ML-DFT-r2SCAN predicts that Al₃Ca₈PtV₂ (P4/mmm, tetragonal) has a second-order elastic constant C12 of 24 GPa.

ML-r2SCAN with HSE06 band edges predicts that a vanadium dopant on a Pd site in BiO₆PdSb (P3̄1c, trigonal) (under the most favorable growth conditions for the defect) (remark: further charges may be stable) has a formation energy (charge 0, Fermi level at VBM) of 0.80 eV.

ML-DFT-r2SCAN predicts that Cl₃Ga₄O₉OsSn (P1̄, triclinic) has a valence-band density-of-states effective mass of 9.4 m0.

ML-DFT-r2SCAN gives In₂ScZn (P4/mmm, tetragonal) a cell volume per atom of 20.3 Å3/atom.